Q: What does ML-r2SCAN give for Ca7Ru2Au2 in Imm2?
A: The bulk modulus is 39 GPa.